Pd2GaZr in Pmmn by ML-r²SCAN -> energy width ΔE of the hyperbolic window 0.000 eV
Pd5AgBi2 in Pmma by ML-r²SCAN -> energy width ΔE of the hyperbolic window 0.000 eV
Ti2B2Cu2MgGa in P-4m2 by ML-r²SCAN -> energy width ΔE of the hyperbolic window 0.000 eV
YbCo3Al2 in P6/mmm by ML-r²SCAN -> energy width ΔE of the hyperbolic window 0.000 eV
Ba3Pt2Ga2 in Immm by ML-r²SCAN -> energy width ΔE of the hyperbolic window 0.000 eV
Ir4Al13 in C2/m by ML-r²SCAN -> energy width ΔE of the hyperbolic window 0.000 eV
La2Os2InAl in Cm by ML-r²SCAN -> energy width ΔE of the hyperbolic window 0.000 eV
ZrNa5Al7 in Imm2 by ML-r²SCAN -> energy width ΔE of the hyperbolic window 0.000 eV
Pd3CuNi2 in Pmc21 by ML-r²SCAN -> energy width ΔE of the hyperbolic window 0.000 eV
Ta3Ru2Sr2 in Cmmm by ML-r²SCAN -> energy width ΔE of the hyperbolic window 0.000 eV
Li2Ti4CuNi in Pc by ML-r²SCAN -> energy width ΔE of the hyperbolic window 0.000 eV
CoNiAs in P4/nmm by ML-r²SCAN -> energy width ΔE of the hyperbolic window 0.000 eV
CaSb2 in P21/m by ML-r2SCAN+rVV10 -> energy width ΔE of the hyperbolic window 0.000 eV
C2Cu4Pt3 in C2/m by ML-r²SCAN -> energy width ΔE of the hyperbolic window 0.000 eV
CdBi2 in Pnnm by ML-r²SCAN -> energy width ΔE of the hyperbolic window 0.000 eV
Ba3Ga2Ge2 in Immm by ML-r²SCAN -> energy width ΔE of the hyperbolic window 0.292 eV
Mn4GeAs3S4 in P3m1 by ML-r²SCAN -> energy width ΔE of the hyperbolic window 0.000 eV
Ca3LaTh16Ru16 in R-3m by ML-r²SCAN -> energy width ΔE of the hyperbolic window 0.000 eV
Mg4NiZn3 in P-3c1 by ML-r²SCAN -> energy width ΔE of the hyperbolic window 0.000 eV
CuZr3O in Cmcm by ML-r²SCAN -> energy width ΔE of the hyperbolic window 0.000 eV
Y6PtAs2S3 in C2/m by ML-r²SCAN -> energy width ΔE of the hyperbolic window 0.000 eV
Zr8Sc24CdIn7 in P42/mcm by ML-r2SCAN+rVV10 -> energy width ΔE of the hyperbolic window 0.000 eV
BaAgF4 in Cmcm by ML-r²SCAN -> energy width ΔE of the hyperbolic window 0.863 eV
ScPtCuAu in I-4m2 by ML-r²SCAN -> energy width ΔE of the hyperbolic window 0.000 eV